Predictions of a model fitted to DFT for known or invented materials (not first-principles results).

Calculations on cubic TaN(100) with a cubic ScAl$_{3}$(110) overlayer with ML-r2SCAN+rVV10 (remark: this method failed a lab check) yield a W$_{sep}$ of 2.11 J/m². Calculations on (LiH$_{4}$)$_{2}$Fe$_{3}$(P$_{2}$O$_{7}$)$_{2}$·2H$_{2}$O (P2$_{1}$/c) with ML-HSE yield a predicted energy band gap of 4.00 eV.